A dilute La solute in Ta [Im-3m] was studied in ML-r2SCAN, where its enthalpy of dissolution of the solute from its elemental form equals 2.89 eV.
glassy Ga31Ge29Se40 was studied in ML-r2SCAN+rVV10 (remark: a learned potential made the glass), where its mass density (ρ) equals 4.97 g/cc.
PdP2O6(010) contacted by Sn(110), fit 2 was studied in ML-r2SCAN+rVV10 with HSE06 band edges (remark: this method failed a lab check), where its E_c − E_F at the interface equals 1.97 eV.
Within ML-r2SCAN, CuSc2SiO6 [P-4n2, #118] is found to have an estimated E_g of 1.21 eV.
Ni4Cu4GaAl7 [P4/mmm] was studied in ML-r2SCAN, where its ħω_p equals 6.31 eV.
Within an ML model of a learned potential, glassy (SiO2)0.593(Y2O3)0.163(SrO)0.244 is found to have a mass density (ρ) of 3.67 g/cc.
Within ML-r2SCAN, the (10-14) surface of Sc2O [R-3m] is found to have a vacuum work function of 2.97 eV.
A H atom occupying an O lattice site in ordered CuIn0.5Ga0.5O2 [P-3m1, #164] was studied in ML-HSE06 (remark: further charges may be stable), where its (1+/0) level relative to the valence band maximum equals 1.05 eV.